formula; symmetry; system; functional; remark; result
potassium antimonide; No. 225; substitutional Sr impurity at the K site, at the allowed chemical potentials that minimize its formation energy; ML-r²SCAN+rVV10 with HSE06 band edges; further charges may be stable; formation energy with Fermi level in mid gap -0.20 eV
Gd₃Si₅ contact to β-Ga₂O₃(100); -; -; ML-r2SCAN; -; interface energy -2.90 J/m²
non-crystalline Si–Y–Sr–O–N (22.5 at.% Si, 12.1 at.% Y, 5.6 at.% Sr, 41.9 at.% O and 17.9 at.% N); -; -; an ML model of a learned potential; -; density 3.79 g/cm³
TlLiBi₂SnSe₃S₂; No. 160; -; ML-r²SCAN+rVV10; -; bulk modulus 40.1 GPa
Ga₂AsSb; No. 115; Ga vacancy diffusion, ion charge: 3, path: the easiest; ML-HSE06 on a learned potential's paths; -; migration barrier 1.52 eV
CoNi₇Ga₈; No. 2; (1̄ 1 1) surface plane; an ML model of the study of adsorption in HSE06+D4 (starting from r²SCAN's structures); -; adsorption energy of CO by HSE06+D4 -2.02 eV
Ni(NO3)2; Pa-3; (111) surface, from the bulk band edges; ML-r2SCAN; -; ionization energy 8.30 eV
TlAlSe2; I4/mcm; -; ML-HSE06+D3; -; electronic permittivity 7.46
Mn3(AsF6)F6; P-1; -; ML-r2SCAN; without LO-TO splitting; highest zone-center phonon 670 cm⁻¹
ZnAlGeN₃; No. 21; -; ML-HSE06; -; estimated band gap 3.66 eV
interface between Y₃Ir and Al₂O₃; -; -; ML-r2SCAN; a learned potential made the glass; unrelaxed work of separation 3.21 J/m²
non-crystalline B–Si–La–O (24.2 at.% B, 7.7 at.% Si, 6.5 at.% La and 61.5 at.% O); -; -; ML-r²SCAN with HSE06's shift; "a learned potential made the glass; this method failed a lab check"; estimated Tauc gap 6.74 eV